Values estimated by a neural network (not first-principles results):

We ran ML-r²SCAN + spin-orbit coupling on Hg17H20GaNS (#2) and found that its spin splitting of the conduction band is 0.0 meV.